Hf5Ti3Ga2Fe3P18 [P4mm] | ML-r²SCAN | lowest Drude plasma frequency 0.72 eV
NbCrMn [P4mm] | ML-r²SCAN | lowest Drude plasma frequency 2.05 eV
TaNb6Rh5 [Cmmm] | ML-r²SCAN | lowest Drude plasma frequency 4.20 eV
Ba2Y6Au3 [P-62m] | ML-r²SCAN | lowest Drude plasma frequency 1.37 eV
Sr3Au4Ge2Si2 [Immm] | ML-r²SCAN | lowest Drude plasma frequency 2.84 eV
Ni2RhPtAl2 [P-6m2] | ML-r²SCAN | lowest Drude plasma frequency 3.74 eV
Ca8Mg2Ga [C2/m] | ML-r²SCAN | lowest Drude plasma frequency 2.15 eV
Rh6Zn5Ge [Cmmm] | ML-r²SCAN | lowest Drude plasma frequency 5.61 eV
BaCuSn3 [I4mm] | ML-r²SCAN | lowest Drude plasma frequency 2.26 eV
Ti5Rh2Ru2 [Cmce] | ML-r2SCAN+rVV10 | lowest Drude plasma frequency 2.10 eV
YZr3Co2Cu2C2 [P-4m2] | ML-r²SCAN | lowest Drude plasma frequency 1.68 eV
Rh4Ir5Zn [P-42m] | ML-r²SCAN | lowest Drude plasma frequency 4.38 eV